Learned estimates of DFT results for real and hypothetical materials:

With ML-r2SCAN+rVV10 shifted to the HSE06 gap, we obtain for Br$_2$GdLaO$_2$ in P4mm a predicted onset above band gap of 0.135 eV.
With ML-r2SCAN+U shifted to the HSE06 gap, we obtain for KTa(PO4)2 in C2/m a predicted onset above band gap of 0.199 eV.